the ZnxCd1−xSe (x = 0.375)–InAs1−xPx (x = 0.375) heterointerface (substrate: GaAs(110)) was studied in ML-HSE06 + SOC (remark: this method failed a lab check), where its valence band discontinuity ΔEv (positive if higher in Zn0.375Cd0.625Se) equals -0.82 eV.
Within an ML model of the study of adsorption in HSE06+D4 (starting from r²SCAN's structures), the (0001) surface plane of hexagonal AsPd3Cu2 [P6_3/mmc, hexagonal] is found to have a hydrogen adsorption energy E_ads at the HSE06-D4 level of -0.49 eV.
Within ML-r²SCAN, the (001) surface plane of tetragonal Pd2Be [I4/mmm, tetragonal] is found to have a work function Φ of 4.66 eV.
orthorhombic AuScGeS3 [Cmcm, orthorhombic] was studied in ML-r²SCAN+rVV10, where its elastic shear modulus equals 30.1 GPa.
a film of CuZn(110) on BaO-terminated BaSnO3(001) was studied in ML-r²SCAN+rVV10 (remark: this method failed a lab check), where its interfacial work of separation equals 0.71 J/m².
orthorhombic Li3Ta2Co3H5 [Cmmm, orthorhombic] was studied in ML-r²SCAN, where its elastic shear modulus equals 55 GPa.
The (11-21) surface plane of hexagonal HoAuGa [P-62m, hexagonal] was studied in an ML model of the study of adsorption in HSE06 (starting from r²SCAN's structures), where its adsorption energy E_ads of CO calculated with the HSE06 hybrid functional equals -1.03 eV.
monolayer MoSSe (Se side down) on Cu3Au(111) was studied in ML-r²SCAN+rVV10, where its ideal work of separation (unrelaxed) equals 0.75 J/m².
Mg on Se's site in TlSiSe3 [P-31m] was studied in ML-HSE (remark: further charges may be stable), where its (1−/0) charge transition level above the VBM equals 1.03 eV.
Within ML-r²SCAN, trigonal In5V2Ge5 [P3, trigonal] is found to have an E_f of -0.01 eV per atom.
a film of amorphous Hf0.7Nb0.3O1.85 on GaAs was studied in ML-r²SCAN with hybrid band edges (remark: a learned potential made the glass; this method failed a lab check), where its conduction band discontinuity ΔEc (positive if higher in Hf0.7Nb0.3O1.85) equals 1.27 eV.
Fe on In's site in NaMg2InTe4 [I-42m] (in the growth that favours it most) was studied in ML-r²SCAN with HSE06 band edges (remark: further charges may be stable), where its formation energy for EF in the middle of the band gap equals 0.63 eV.
Within ML-r²SCAN+rVV10 with HSE06 band edges, Au(110)/single-layer SnSe2 (remark: this method failed a lab check) is found to have a barrier height ΦBn of 0.03 eV.
the AlxGa1−xAs (x = 0.125)–AlP heterointerface (substrate: GaAs(001)) was studied in ML-HSE06 + SOC (remark: this method failed a lab check), where its conduction band discontinuity ΔEc (positive if higher in AlP) equals -0.42 eV.
a CaF2(111)/Ta3S2(010) junction was studied in ML-r²SCAN+rVV10 (remark: this method failed a lab check), where its interfacial work of separation equals 0.30 J/m².
triclinic C14H12F2MnO6 [P1, triclinic] was studied in ML-r²SCAN+rVV10, where its E_f equals -0.56 eV per atom.
Within ML-r²SCAN+rVV10, PtI2 in bilayer form (remark: this method failed a lab check) is found to have a work of adhesion of 0.313 J/m².
monoclinic MnIBr4 [C2/c, monoclinic] was studied in ML-HSE, where its predicted energy gap equals 0.00 eV.
Within ML-r²SCAN+U, the (11-20) surface of FeCoF6 [R-3] (from the bulk band edges) is found to have a valence band maximum below the vacuum level of 10.58 eV.
The (110) surface plane of monoclinic Ba2Sr4TiIr [Cm, monoclinic] was studied in ML-r²SCAN, where its work function Φ equals 2.40 eV.
Within ML-r²SCAN, a solid solution of bromine in ruthenium at a temperature of 600 K is found to have a free energy of solute segregation to grain boundaries of -1.58 eV.
Within ML-HSE, tetragonal ZnBeGe2As4 [I-4, tetragonal] is found to have an E_f of -0.23 eV per atom.
tetragonal Ni2Ag2Te2PtO10 [P-42_1m, tetragonal] was studied in ML-r²SCAN+U, where its elastic shear modulus equals 41.7 GPa.
LaScO2Se [P3m1] was studied in ML-HSE, where its predicted energy gap equals 2.86 eV.
Within ML-r²SCAN, the (010) surface plane of monoclinic ZrGaO2(O2) [Cm, monoclinic] (from the bulk band edges) is found to have a valence band maximum below the vacuum level of 6.45 eV.
Within ML-r²SCAN+rVV10 with HSE06 band edges, the BaHI(001)/InP(100) heterojunction, lattice match 2 is found to have a valence band discontinuity ΔEv (positive if higher in BaHI) of -1.03 eV.
Within ML-r²SCAN, orthorhombic MgCo6Ga5 [Immm, orthorhombic] is found to have a predicted energy gap of 0.00 eV.
Within ML-r²SCAN, hexagonal CaCo5Zn7 [P6/mmm, hexagonal] is found to have an E_f of -0.08 eV per atom.
amorphous Ta55Al19Si26 was studied in ML-r²SCAN (remark: a learned potential made the glass), where its material density equals 11.34 g/cm^3.
Within ML-r²SCAN, Lu3SnO6 [R-3] is found to have an E_f of -3.26 eV per atom.
Within ML-r²SCAN, the amorphous SiO2/HfO2 interface modified by an oxide layer of 50 at.% U and 50 at.% Ti on a cation basis (remark: a learned potential made the glass; this method failed a lab check; the HfO2 is largely crystalline) is found to have a ΔVT of -0.217 V.
P213 CoSi(110) on P-3m1 MgI2(0001) was studied in ML-r²SCAN+rVV10 with HSE06 band edges (remark: this method failed a lab check), where its barrier height ΦBn equals 2.02 eV.